Crystal; Space group; Functional; Mean hole mass [mₑ]
Br1 O2 Sb1 Sr1; Cmcm; ML-r²SCAN+rVV10, without spin-orbit coupling, averaged at 300 K, over all directions; 2.4